Estimates, from a fitted model

# ML-estimated direct band gap [eV]; ML-estimated melting point [K]; ML-estimated θ_D [K]
AgBr₀.₂Cl₀.₈ (No. 225) = 4.5, 720, 154
C₃N = 3.0, 1065, 520
Cd₀.₃₆Zn₀.₆₄O (No. 225) = 3.1, 1602, 417
HgAg₂SiS₄ = 2.3, 1131, 208
NdScS2O (C2/m) = 2.9, 1799, 354
Si₀.₀₀₇₈As₀.₀₁₈₂Ge₀.₉₆₆Sn₀.₀₀₈ = 0.8, 902, 345
Sn(BiSe₂)₂ (No. 12) = 0.55, 957, 172
SnIrSb = 0.75, 1598, 284
trigold nitride = 1.5, 1031, 161
AgHg1.7Mg0.3GaSe4 = 0.9, 1076, 169
Dy₄Ce₃Rb₃O₁₂ = 2.9, 2088, 336
Sb₀.₄As₁.₆Se₃ = 1.5, 696, 183
CdGe₁₀H₈Br₂N₂ = 2.5, 625, 212
Cr₂Hg₅Se₈ = 1.0, 988, 143
Te2Cd3Cl2 = 3.0, 908, 150
Pr₀.₉₅Nd₀.₀₅ZnSbO (No. 129) = 0.9, 1686, 252